Rough figures, taken from calculations and perturbed at random.

If approximate DFT-HSE06 is used for Si$_{\mathrm{N}}$-C$_{\mathrm{N}}$ in β-N$_4$Si$_3$ (remark: the host may rearrange around C_N–Si_N(+2)), the resulting transition level below conduction band (+2/0) is about 4.7 eV.
When B substituting for Ga or In at the In$_{0.25}$Ga$_{0.75}$As/GaAs(001) interface (1.56 × 10¹⁴ atoms per square centimeter) is treated with approximate DFT-r2SCAN, the segregation energy (from the interior of GaAs) is about -0.08 eV.
The approximate DFT-HSE06 number for the binding energy (positive if they attract) (between neutral defects) of Ta on Hf's site next to interstitial H in monoclinic HfO2 (P21/c) is about 2.4 eV.
The binding energy (positive if they attract) (between neutral defects) for Hf on Al's site next to a vacancy of Al in theta-Al2O3 (C2/m), according to approximate DFT-HSE06, is 4.85 eV.
The entry for N$_{\mathrm{O}}$-F$_{\mathrm{O}}$ in cassiterite (O$_2$Sn) (remark: F_O–N_O(+6) can rearrange into a lower defect; F_O–N_O(+6) may not be converged; F_O–N_O(+5) may not be converged; the host may rearrange around F_O–N_O(+5); the host may rearrange around F_O–N_O(+6)) records the approximate DFT-HSE06 transition level above valence band (+6/+5) as about -0.2 eV.
System: the B-segregated Σ13(510) molybdenum grain boundary (interstitial position 1); functional: approximate r2SCAN (VASP, on a learned potential's structure, coarse mesh); segregation energy per defect: about -3.17 eV.
For reference, the approximate DFT-r2SCAN segregation energy at the deepest site for Ru in Pt at 750 K is about 0.0 eV.
The lowest energy found relative to the nearest pair (charge +2, 3.86 Å apart) obtained with approximate DFT-r2SCAN for Cl on O's site next to Ge on Al's site in alpha-Al2O3 (R-3c) is 0.02 eV.
In the case of the Ge/Hg$_{0.375}$Zn$_{0.625}$S$_{0.9375}$Te$_{0.0625}$ heterojunction, strained to AlAs (110), the hole barrier from the first layer into the second from approximate HSE06 with spin–orbit coupling is 1.40 eV.
System: V$_{\mathrm{O}}$-F$_{\mathrm{O}}$ in monoclinic O$_2$Zr; functional: approximate DFT-HSE06; transition level above valence band (+3/+2): 3.5 eV.
